Approximate values from a learned model.

We ran ML-r2SCAN+U+rVV10 on K3Na3SrLaCeBr13 (R-3m) and found that its formation energy from the elements is -2.03 eV per atom. We ran ML-r2SCAN+rVV10 on Al-Ca-O glass (cation ratio Al:Ca = 83:17) (remark: a learned potential made the glass) and found that its volumetric mass density is 3.03 g/cm³. We ran ML-r²SCAN on ZrZnIn (Amm2) and found that its G is 66 GPa. We ran ML-HSE06 on a substitutional Cl impurity at the O site in Hf2SnO5 (Cmmm) (remark: further charges may be stable) and found that its (0/1-) acceptor level above the valence band is 2.28 eV. We ran ML-r2SCAN+rVV10 with HSE06 band edges on the cubic ZnS (110)/trigonal BeF2 (10-10) interface and found that its valence band lineup (ZnS measured from BeF2) is 5.04 eV. We ran ML-r²SCAN on NdRhGa5 (P4/mmm) and found that its plasma frequency ωp is 5.13 eV. When TiN(001) on LaPO4(010) (monazite structure) is calculated with ML-r2SCAN+rVV10 with HSE06 band edges, the Schottky barrier to the conduction band is 2.21 eV. When the (31-1) surface of Nd2Cr2C3 (C2/m) is calculated with ML-RPBE, the energy of nitrogen adsorption with the revised Perdew–Burke–Ernzerhof (RPBE) functional is -1.10 eV. We ran ML-r2SCAN+rVV10 on LiMnSb (P4/nmm) and found that its effective hole mass is 0.54 m0. When a (001) slab of Ba2SbH (P4/nmm) (from the bulk band edges) is calculated with ML-r2SCAN+rVV10, the ionization energy is 3.01 eV. When TlGaO2(OH)2 (Cm) is calculated with ML-r2SCAN+rVV10, the bulk modulus B is 96 GPa. We ran ML-r2SCAN with HSE06's shift on (Nb0.83P0.17)2O5 glass (remark: a learned potential made the glass; this method failed a lab check) and found that its predicted Tauc bandgap Eg is 4.18 eV. We ran ML-r2SCAN+rVV10 with HSE06 band edges on Re (0001) on top of SrO (001) (rock salt type) and found that its Schottky barrier to the conduction band is 2.03 eV. We ran an ML model of a dielectric-dependent hybrid with spin–orbit coupling on the β-(InxGa1−x)2O3 (x = 0.25)/β-(AlxGa1−x)2O3 (x = 0.625) interface, (001) orientation, at the in-plane lattice constant of β-Al0.75Ga1.25O3 (remark: this method failed a lab check) and found that its valence band lineup (β-In0.5Ga1.5O3 measured from β-Al1.25Ga0.75O3) is 0.43 eV. We ran ML-HSE06 on Ni2Se3 (R-3c) and found that its predicted VBM–CBM gap is 0.00 eV. When Ca7ScAs2 (R-3m) is calculated with ML-r2SCAN+rVV10, the bulk modulus B is 22.9 GPa. We ran ML-r2SCAN and HSE06 on Gd4Sn3O12 (P-1) and found that its ε(0) is 15.6. We ran ML-PBEsol on ScPtSb (P63mc) and found that its bulk modulus B is 123 GPa. When the (110) surface of Co2VSi (P4/mmm) is calculated with ML-r²SCAN, the surface formation energy is 2.37 J m-2. We ran ML-r2SCAN with HSE06 band edges on a substitutional Pt impurity at the S site in FePS (P21/c) (at the allowed chemical potentials that minimize its formation energy) (remark: further charges may be stable) and found that its midgap formation energy is 2.46 eV. We ran ML-RPBE on a (10-11) slab of YHf3N3 (R3m) and found that its energy of hydrogen adsorption with the revised Perdew–Burke–Ernzerhof (RPBE) functional is -1.26 eV. We ran ML-r2SCAN+rVV10 on scandium silicon titanium oxide glass (Sc0.64Si0.31Ti0.05O1.68) (remark: a learned potential made the glass) and found that its ΔE_form is -3.49 eV per atom. When PdSb4O6 (Fd-3m) is calculated with ML-r2SCAN, quasi-harmonic to first order, the average linear CTE at 300 K (r2SCAN) is 8.7 ppm/K. When Nb-Si-Y-O glass (cation ratio Nb:Si:Y = 79:17:4) is calculated with ML-r2SCAN with HSE06's shift (remark: a learned potential made the glass; this method failed a lab check), the predicted Tauc bandgap Eg is 4.27 eV.